# Surrogate-model predictions

Formula; Symmetry; Theory; Result
Bi2 Sn1 Te4; R-3m; ML-r2SCAN+rVV10; bulk modulus B0 32.2 GPa
amorphous (SiO2)0.907(Ta2O5)0.093; -; an ML model of a learned potential; density (d) 3.02 g/cm3